Machine-learned estimates follow: all values approximate what the named method would give, and none is a calculation or measurement. Some random noise has been added.

We report the surrogate r2SCAN interfacial work of separation for Ta(110) on YF3(111) (β-YF3 structure) with 8.4 N atoms per square nanometre where the two meet (remark: not checked against measurements) as about 0.58 J/m².
Surrogate HSE06 binding energy (separated minus paired, all defects neutral) for interstitial Zr and one Se atom in place of a host Si atom in adjacent positions in the SiGe, ordered as zinc blende (the real alloy is random) lattice: 1.25 eV.
The short answer is that the surrogate HSE06 neutral-interstitial binding energy for a single B interstitial bound to a complex of one vacancy and three C on adjoining lattice sites in silicon is 4.3 eV.
Next is one Re atom in place of a host Ge atom adjacent to substitutional Sb on the Ge site in SiGe, ordered as zinc blende (the real alloy is random), where surrogate HSE06 puts the neutral complex binding energy at 1.13 eV.
Surrogate r2SCAN+rVV10 film-substrate work of separation (including relaxation, with the impurity remaining on the surface where it is more stable) for AlF3(01-12) (rhombohedral trifluoride structure) coated with Al3Sc(111), with B at 2/3 monolayer coverage at the boundary (remark: this method failed a lab check: a work of adhesion's change between two substrates): 0.7 J/m2.
Question: For a complex of one vanadium atom in an interstitial position and the Ru_i defect at nearest-neighbour separation in Si, what is the pair binding energy (neutral charge states, negative if unbound) in surrogate HSE06? Answer: 1.3 eV.
What does surrogate HSE06 give for the neutral-pair binding energy (positive when the pair is more stable than its separate neutral parts) of the defect formed when the O vacancy captures an interstitial Co atom in fluorite CeO2? 1.2 eV.
Entry for a defect pair in TiO2 (P42/mnm) with Bi occupying one O site next to Pd on the Ti sublattice: surrogate HSE06 defect-pair binding energy (all species neutral, positive for attraction) = 3.7 eV.
For Ca at a site normally held by Si paired with a vacancy at nearest-neighbour distance in silicon, the surrogate HSE06 neutral complex binding energy is 3.1 eV.
Result for TiN(001)/Mo-ended A15-type Mo3Si(110) with 11.9 atoms/nm² of B between film and substrate (remark: not checked against measurements), surrogate r2SCAN level, separation energy per unit area (after relaxation, impurity kept on the side that minimizes the energy): 1.2 J/m2.
In this work, the neutral-pair binding energy (positive when the pair is more stable than its separate neutral parts) for a defect pair in monoclinic HfO2 with Se substituting for O next to the Cr interstitial at the surrogate HSE06 level is about -0.26 eV.
According to surrogate r2SCAN, the energy of segregation (dopant at the optimal interface site minus dopant in the semiconductor) for the Ge_Si substitutional defect at the Si(110) face beneath a layer of Hf4CuSi4 (remark: an idealized interface) equals 0.2 eV.
This section concerns a defect pair in silicon with Na at a site normally held by Si next to Al at a site normally held by Si, whose binding energy (cost of moving the two defects far apart, all species neutral) in surrogate HSE06 is about 1.1 eV.
[surrogate HSE06] The capture energy (drop in energy on adding one neutral interstitial to the neutral cluster) for the defect in germanium made by adding a single C interstitial to a vacant site bordered by one Mg in substitutional positions is about 3.82 eV.
The entry for Pt(111)/baddeleyite-type ZrO2(001) with a sheet density of 7.5e14 Cr atoms per cm² between film and substrate (remark: not checked against measurements) records the surrogate r2SCAN relaxed film-substrate work of separation as about 1.54 J/m2.
